Neural-network predictions (not simulated directly).

When SrCdTi2O6 [C2/c, monoclinic] (for T = 300 K) is calculated with ML-r²SCAN+U, the κL is 3.22 W/(m K).